Machine-learning estimates, not calculations

When Sr(001) on VC(110) (rock salt structure) is calculated with ML-estimated r²SCAN+rVV10 (remark: this method has passed no lab check, and failed one on pairs that react), the interfacial work of separation is 2.46 J/m².